Estimates for ideal, clean interfaces

WC-type ZrTe (11-20)/body-centered cubic Li (110) / ML-predicted r2SCAN+rVV10 / separation work: 1.23 J/m²
CuAu-type NbIr (101)/cubic ScS (100) / ML-predicted r2SCAN+rVV10 / separation work: 2.05 J/m²
tetragonal Pt2Si (112)/tetragonal Mo5Si3 (110) / ML-predicted r2SCAN+rVV10 / separation work: 3.46 J/m²
trigonal GaPO4 (0001)/SiO2 (101) [P4_12_12] / ML-predicted r2SCAN+rVV10 / separation work: 2.81 J/m²